Crystal, Symmetry, Case, Functional, Remark, Result
I2Mg5, P21, Co on Mg's site, ML-HSE06, further charges may be stable, transition level above valence band (0/-1) 1.11 eV
Ba₅SrMg₆, Immm, -, ML-r²SCAN, -, shear modulus 10.5 GPa
Ta₂Ni₃S₈, Pbam, Mo_Ta, ML-HSE06, further charges may be stable, transition level above valence band (+1/0) 0.67 eV
"tetragonal Ti₅Si₄ (100)/fcc Cu (110), fit 4", -, -, ML-r2SCAN+rVV10, this method failed a lab check, work of separation 3.56 J/m²
amorphous As37Sb4Se24S35, -, -, ML-r2SCAN+D3, a learned potential made the glass, formation energy -0.04 eV/atom
PuSiSe, P4/nmm, "pair of Si_Pu and Pu_Si antisite defects, charge: 0", ML-r²SCAN, -, energy to exchange two nearby atoms 4.25 eV
monolayer BiOBr on NiSi2(111), -, -, ML-r2SCAN+rVV10 with HSE06 band edges, this method failed a lab check, electron barrier -0.22 eV
Ti5Mo2Zn2C6, R-3m, -, ML-r²SCAN, -, bulk modulus 208 GPa